Output of a DFT surrogate for materials that may not exist (not first-principles results):

Calculations on the interface of In0.1875Ga0.8125As0.375Sb0.625 with InAs0.9375Sb0.0625, strained to Al0.8125Ga0.1875Sb (001) with ML-HSE06 + SOC (remark: this method failed a lab check) yield an Ev(In0.1875Ga0.8125As0.375Sb0.625) - Ev(InAs0.9375Sb0.0625) of 0.41 eV.

Calculations on a H interstitial defect (H_i) in Ba3SbN in #194 with ML-DD-RSH-CAM (remark: further charges may be stable) yield a (+1/0) level relative to the valence band maximum of 1.40 eV.

With ML-r2SCAN meta-GGA, we obtain for Ta alloyed with Ti (T = 450 K) a free energy of solute segregation to grain boundaries of -0.41 eV.

Calculations on In6Ga4BC in #47 with ML-r2SCAN meta-GGA yield an estimated bandgap of 0.00 eV.

With ML-HSE06 + SOC, we obtain for the interface of Si0.15625Ge0.84375 with Si0.53125Ge0.46875, strained to GaAs (110) (remark: this method failed a lab check) an Ev(Si0.15625Ge0.84375) - Ev(Si0.53125Ge0.46875) of 0.24 eV.

Calculations on the (1 0 2) surface of SrMn2Co2GaAl2As in #99 with ML-RPBE yield a ΔE_ads(OH) at the RPBE level of -1.17 eV.

Calculations on the (2 0 -1) surface of Nb5Zr2TiN8 in #12 with ML-r2SCAN meta-GGA yield a surface formation energy of 1.53 J m-2.

With ML-HSE06 hybrid DFT, we obtain for the (0 1 0) surface of ordered Zr0.5Ti0.5SbCO5 in #64 (from the bulk band edges) an ionization potential of 7.21 eV.

With ML-r²SCAN+U, we obtain for the (1 0 0) surface of cupric oxide in #136 an ionization potential of 5.77 eV.

Calculations on the (4 0 -1) surface of Y3IrSi3 in #12 with ML-r2SCAN meta-GGA yield a WF of 3.09 eV.

With ML-r²SCAN on a learned potential's paths, we obtain for Be migration by the interstitial mechanism in BeTe in R3m (charge: 2, path: the easiest) a barrier height for migration of 0.21 eV.

Calculations on a neutral O monovacancy (V_O) in Hg2NiNbO6 in #87 (at the O-rich extreme) with ML-r2SCAN meta-GGA yield a ΔEf of 0.98 eV.

With ML-r2SCAN meta-GGA, we obtain for CoPt2Zn4 in #166 an estimated bandgap of 0.00 eV.

Calculations on Ti3AlC2 on F-terminated diamond (111) with ML-r²SCAN with HSE06 band edges (remark: this method failed a lab check) yield a barrier height ΦBn of 1.13 eV.

Calculations on Zn2PN3 (100)/rhombohedral Al2O3 (01-12), coincidence cell 2 with ML-r²SCAN+rVV10 (remark: this method failed a lab check) yield a work of separation W_sep of 2.21 J m-2.

With ML-r²SCAN+rVV10, we obtain for the (0 0 1) surface of La3YPd4S4 in #92 an ionization potential of 3.70 eV.

With ML-r²SCAN+rVV10 with HSE06 band edges, we obtain for monolayer GaS in contact with PtTe (remark: this method failed a lab check) a barrier height ΦBn of 1.18 eV.

Calculations on Hf4CuSi4 on Si (110), with segregated Ba with ML-r2SCAN meta-GGA yield an interfacial energy of 0.93 J m-2.

Calculations on the interface of In0.0625Ga0.9375As0.125P0.875 with In0.6875Al0.25Ga0.0625As0.9375P0.0625, strained to GaAs (001) with ML-HSE06 + SOC (remark: this method failed a lab check) yield an Ev(In0.0625Ga0.9375As0.125P0.875) - Ev(In0.6875Al0.25Ga0.0625As0.9375P0.0625) of -0.33 eV.

With ML-r2SCAN meta-GGA, we obtain for Hf3FeGe3 in #12 a G-modulus of 77 GPa.

With ML-HSE06 hybrid DFT, we obtain for Ba2MnN2 in #12 an estimated bandgap of 0.14 eV.

With ML-r²SCAN+rVV10, we obtain for K (110) on rutile-structured TiO2 (110) (remark: this method failed a lab check) a work of separation W_sep of 1.50 J m-2.

Calculations on a BaB2O4 (11-20)/InN (10-10) junction with ML-r²SCAN+rVV10 with HSE06 band edges yield an Ev(BaB2O4) - Ev(InN) of -2.31 eV.

With ML-r2SCAN meta-GGA, we obtain for Mo alloyed with Ti (T = 750 K) a free energy of solute segregation to grain boundaries of -0.10 eV.

With ML-r²SCAN+rVV10 with HSE06 band edges, we obtain for an orthorhombic BiVO4 (001)/Ag2O (110) junction an Ev(BiVO4) - Ev(Ag2O) of -2.05 eV.

Calculations on Pd2Si (10-10) deposited on TbN (100) with ML-r²SCAN+rVV10 with HSE06 band edges (remark: this method failed a lab check; 4f levels left out) yield a barrier height ΦBn of -0.24 eV.

With ML-r²SCAN+rVV10 with HSE06 band edges, we obtain for monolayer Bi2Se3 in contact with Ta (110) (remark: this method failed a lab check) a barrier height ΦBn of -0.37 eV.

Calculations on CH7N3O4S in #14 with ML-r²SCAN+rVV10 yield a hole mass of 13.3 mₑ.

Calculations on glassy Sb16Se23Te61 with ML-r²SCAN+D3 (remark: a learned potential made the glass) yield an estimated bandgap without tail states of 0.91 eV.

Calculations on Y4Ni3Bi8 in #140 with ML-r²SCAN+rVV10 yield a plasma frequency of 3.49 eV.

With ML-HSE06 + SOC, we obtain for the interface of AlP with Al0.25Ga0.75As0.75Sb0.25, strained to GaAs (001) (remark: this method failed a lab check) an Ev(AlP) - Ev(Al0.25Ga0.75As0.75Sb0.25) of -1.21 eV.

With ML-r2SCAN meta-GGA, we obtain for P as a dilute alloying solute in body-centered cubic niobium a solution energy E_sol (elemental solute reference) of -1.41 eV.